TiNbZn (space group I4mm), (103) surface by ML-r2SCAN meta-GGA → work function 4.19 eV
hexagonal Ti2Cr2In3B8N2 (space group P-6m2) by ML-r2SCAN meta-GGA → resistivity at 300 K 30.1 μΩ cm
trigonal SrMnTeO6 (space group P312) by ML-r²SCAN+U and HSE06 → electronic permittivity 3.79
non-crystalline 75.3SiO2·10.1Ta2O5·12.4TiO2·2.2La2O3 by ML-r2SCAN meta-GGA (remark: a learned potential made the glass) → predicted gap with tail states 3.61 eV
trigonal AgNb(AsO4)2 (space group P-3m1), (0001) face, from the bulk band edges by ML-r2SCAN meta-GGA → ionization potential 6.67 eV
tetragonal AgIn5Se8 (space group P-42m), (001) face by an ML model of the study of adsorption in HSE06 (starting from r²SCAN's structures) → adsorption energy of OH by HSE06 1.66 eV
YB12/Cd2SeTe(001) by ML-r2SCAN meta-GGA → interface energy 1.52 J/m²
trigonal InGeAsO6 (space group P-31c) by ML-r²SCAN+rVV10 → mean electron effective mass 0.262 electron masses